# Neural-network predictions for known or invented materials (not first-principles results)

Crystal & Space group & Method & Remark & Highest-frequency Γ mode without LO–TO splitting [cm⁻¹] \\
\hline
Cu3TaSe4 & P-43m & ML-r2SCAN meta-GGA & without LO-TO splitting & 282 \\
Cu2MgNb5Sn5 & #62 & ML-r2SCAN meta-GGA & without LO-TO splitting & 289 \\
ordered GeSe0.875S0.125 & #9 & ML-r2SCAN meta-GGA & without LO-TO splitting & 280 \\
BaMnO5Sm2 & #127 & ML-r2SCAN meta-GGA & without LO-TO splitting & 651 \\
Ag4S8Si3 & #26 & ML-r2SCAN+rVV10 & without LO-TO splitting & 604 \\
Cu2FeIrO4 & #5 & ML-r2SCAN+U & without LO-TO splitting & 686 \\
GePPt & #216 & ML-r2SCAN meta-GGA & without LO-TO splitting & 339 \\
GaO3Y & #221 & ML-HSE06 hybrid DFT & without LO-TO splitting & 630 \\
Al7Ca6O16 & #220 & ML-r2SCAN meta-GGA & without LO-TO splitting & 903 \\
C12TeF10 & P21 & ML-r2SCAN+rVV10 & without LO-TO splitting & 1798 \\
CaCu2S4Sn & #121 & ML-r2SCAN+rVV10 & without LO-TO splitting & 351 \\
CaV2GeF16 & P-31c & ML-r2SCAN meta-GGA & without LO-TO splitting & 769 \\
Ca2MnO6Rh & #12 & ML-r2SCAN meta-GGA & without LO-TO splitting & 683 \\
CdMg3S5Se4Ta2 & #1 & ML-r2SCAN+rVV10 & without LO-TO splitting & 411 \\
BaKO6TaTi & #36 & ML-r2SCAN meta-GGA & without LO-TO splitting & 869 \\
O4Sc2Zn & #12 & ML-r2SCANh & without LO-TO splitting & 716 \\
Ba6CdZr(BO3)6 & R-3 & ML-r2SCANh & without LO-TO splitting & 1327 \\
CMn4Ni2 & #227 & ML-r2SCAN meta-GGA & without LO-TO splitting & 640 \\
Cr2MgO4 & #227 & ML-r2SCAN+U & without LO-TO splitting & 675 \\
Cu2MgN4 & #160 & ML-r2SCAN meta-GGA & without LO-TO splitting & 1748 \\
NiS2 & #58 & ML-r2SCAN meta-GGA & without LO-TO splitting & 464 \\
S6SbSc3Se2Sm3 & #2 & ML-r2SCAN+rVV10 & without LO-TO splitting & 331 \\
Ge2PS3Sb2 & #13 & ML-r2SCAN meta-GGA & without LO-TO splitting & 393 \\
ReSi & #216 & ML-HSE06+D3 & without LO-TO splitting & 424 \\